# Learned estimates of DFT results (not calculations)

TiRh6Co (Fm-3m, #225) | ML-r²SCAN | shear modulus 134 GPa
Ag with Zn in solid solution (500 K) | ML-r²SCAN | free energy of segregation to grain boundaries -0.14 eV
melt-quenched amorphous In30.9Zn11.4O57.7 | ML-r2SCAN+rVV10 (remark: a learned potential made the glass) | density 6.63 g/cm³
TiB on O-terminated diamond(111) | ML-r2SCAN with HSE06 band edges (remark: this method failed a lab check) | electron barrier 3.22 eV
PrSmAl2O6 (R32), Sm and Al on each other's sites, charge: 0 | ML-r²SCAN | energy to exchange two nearby atoms 5.81 eV
La2O3 (P-3m1), Ca on La's site, in the growth that favours it most | ML-r2SCAN with HSE06 band edges (remark: further charges may be stable) | formation energy with Fermi level in mid gap -0.26 eV
PtIn2/ZnO(10-10) metal-semiconductor junction | ML-r²SCAN | interface energy 1.19 J/m²
YMnC2 (Pnma), (101) surface | ML-r²SCAN | surface energy 1.67 J/m²
melt-quenched amorphous Si22.2La11.3Ti1.8O64.8 | ML-r²SCAN (remark: a learned potential made the glass) | formation energy -3.21 eV/atom
Cd3TeS2 (Cc, #9), carriers: electrons | ML-HSE06 without spin-orbit coupling, over all directions | mean electron mass 0.147 electron masses
SbAsO4 (P21/c, #14), vanadium atom occupying a Sb lattice site | ML-HSE (remark: further charges may be stable) | transition level above valence band (0/-1) 2.68 eV
HfSe (Fm-3m, #225) | ML-r²SCAN | resistivity at 300 K 54 μΩ cm